Within ML-r2SCAN, MgAuPtSn in F4̄3m, No. 216 is found to have an elastic tensor component C12 of 119 GPa. Within ML-r2SCAN, Fe₆SeS₃O₄ in Pbcm, No. 57 is found to have an elastic tensor component C12 of 40 GPa. Within ML-r2SCAN, YNi₂Ge₂ in I4/mmm, No. 139 is found to have an elastic tensor component C12 of 66 GPa. Sc2Ru5GaSi2 in P4/mbm was studied in ML-r2SCAN, where its elastic tensor component C12 equals 149 GPa.